Estimates, from a fitted model

In the case of NH₄SrCl₃, the room-temperature ML-estimated index of refraction is 1.61.
Specification: ML-estimated refractive index of Na₁₀La₄As₃C₃O₂₃, 1.7